Estimated by a model fitted to DFT

With estimated r2SCAN+rVV10, we obtain for I4/mmm In(101) on P-3m1 Tm2O2S(01-11) (remark: this method failed a lab check: work of separation) a work per unit area to separate the interface into two free surfaces of 0.78 J/m2.